Machine-learning estimates for materials that may not exist.

We ran ML-r2SCAN on CaIr3Si (space group I4mm) and found that its position of the lowest plasmon resonance is 17 eV.
We ran ML-r²SCAN+rVV10 shifted to the HSE06 gap on YMn3Br9 (space group Ccc2) and found that its n(589 nm) is 2.0.